# Learned estimates of DFT results for known or invented materials (not first-principles results)

a-Sb15Te39Se46; ML-r2SCAN+D3 (remark: a learned potential made the glass); estimated gap without tail states: 1.00 eV
a-As7Sb33Se53S7; ML-hybrid DFT (HSE06) (remark: a learned potential made the glass); estimated gap without tail states: 1.84 eV
a-Ga12Ge20S68; ML-r2SCAN+D3 (remark: a learned potential made the glass); estimated gap without tail states: 2.14 eV
a-As10Sb18S72; ML-r2SCAN+D3 (remark: a learned potential made the glass); estimated gap without tail states: 1.62 eV
a-Sr0.52Si0.41Sc0.07O0.799N0.43; ML-DFT (r2SCAN) (remark: a learned potential made the glass); estimated gap with tail states: 2.60 eV
amorphous Si70La26Mg4 oxynitride with 10% N; ML-DFT (r2SCAN) (remark: a learned potential made the glass); estimated gap with tail states: 3.80 eV
a-Si0.46Ti0.43Y0.11O1.391N0.37; ML-DFT (r2SCAN) (remark: a learned potential made the glass); estimated gap with tail states: 2.27 eV
amorphous As55Ga7Se17Te21; ML-r2SCAN+D3 (remark: a learned potential made the glass); estimated gap without tail states: 1.23 eV
a-Si0.43La0.37Y0.17Ta0.03O0.928N0.545; ML-DFT (r2SCAN) (remark: a learned potential made the glass); estimated gap with tail states: 3.07 eV
a-(SiO2)0.85(TiO2)0.08(MgO)0.07; ML-DFT (r2SCAN) (remark: a learned potential made the glass); estimated gap with tail states: 3.35 eV
a-Si19Sb12Se69; ML-hybrid DFT (HSE06) (remark: a learned potential made the glass); estimated gap without tail states: 2.28 eV
a-Si17Sb6Se10S67; ML-r2SCAN+D3 (remark: a learned potential made the glass); estimated gap without tail states: 2.18 eV